We used a machine-learned model to estimate what the named method would give for every value below; these are not calculations or measurements. Some random noise has been added.

In this work, the work of separation after relaxation for the Au(001)/TaN-terminated Ta2N(10-11) stack with B at 9.9 atoms per nm² between the layers (remark: this method has passed no lab check, and failed one on pairs that react) at the ML-predicted r2SCAN+rVV10 level is 2.5 J/m².
For an adsorbed vanadium atom with an extra Co atom on the monolayer as its nearest neighbour in 1L MoS2, ML-predicted HSE06 gives the binding energy (drop in energy from two distant neutral defects to one neutral pair) as 3.12 eV.
The ML-predicted HSE06 data give the binding energy Eb for neutral defects (positive if bound) for Br on O's site next to S on O's site in rhombohedral LaAlO3 (R-3c) as about 0.3 eV.
Applied to a substitutional B impurity at the Si site paired with a substitutional Re impurity at the Ge site (BSi–ReGe) in zinc-blende SiGe (F-43m, long-range-ordered alloy), ML-predicted HSE06 gives the binding energy of the complex (neutral pair from neutral constituents, positive if bound) as about 0.4 eV.
The predicted complex binding energy for neutral defects (positive if bound) for silver at an interstitial site adjacent to zirconium at an interstitial site in zinc blende SiGe (ordered alloy structure), using ML-predicted HSE06, is 0.6 eV.
Estimated binding energy (> 0 is attractive) for neutral pair from neutral constituents for the Niᵢ–Y_Ge pair in zinc-blende SiGe (long-range-ordered alloy) (ML-predicted HSE06): 2.0 eV.
Entry for the Pd_i defect at the interface between NiP3 and Si(110) (remark: an idealized interface): ML-predicted r2SCAN bulk-to-interface transfer energy (dopant energy at the best interface site minus that in the semiconductor) = -1.31 eV.
For the Ca5Ge3/SiGe(001) heterointerface hosting W at an interstitial site (remark: an idealized interface), we find the ML-predicted r2SCAN segregation energy (dopant energy at the best interface site minus that inside the semiconductor) to be about -0.96 eV.
Going by ML-predicted r2SCAN+rVV10, the interfacial work of separation (both surfaces relaxed, impurity retained by the one that binds it more strongly) for the Al(001)/HfSi2(111) interface with 1/3 ML of Cl (remark: this method has passed no lab check, and failed one on pairs that react) should be about 1.0 J/m².
The association energy (energy released on pairing, with all species neutral) for the Cr adatom immediately neighbouring an adsorbed Mo atom in 1L MoTe2, according to ML-predicted HSE06, is -0.5 eV.
Using ML-predicted HSE06, we find that the binding energy (positive if they attract) (between neutral defects) for a vanadium atom occupying a Si lattice site paired with a native N interstitial in β-Si3N4 (P63/m) is 4.5 eV.
With exchange and correlation described by ML-predicted r2SCAN, the segregation energy (energy change on moving the dopant from inside the semiconductor to its most stable interface site) for Au2Ga on Si(110) with the In_Si substitutional defect at the interface (remark: an idealized interface) is -1.2 eV.
The ML-predicted HSE06 association energy (neutral defects, energy cost of separating the pair) for a nearest-neighbor V_Ge–Na_Si pair in zinc-blende SiGe (compositionally ordered alloy) is 1.98 eV.
Result for P substituting for Si at the interface that Si(001) forms with EuSi2 (ThSi2 type) (remark: an idealized interface), ML-predicted r2SCAN level, minimum segregation energy (interface minus semiconductor interior, at the most favourable site): -2.1 eV.
In the case of the In(101)/Ti5Si3(10-10) stack with 1/4 ML of Mn between the layers (remark: this method has passed no lab check, and failed one on pairs that react), the work of separation after relaxation from ML-predicted r2SCAN+rVV10 is about 2.1 J/m².
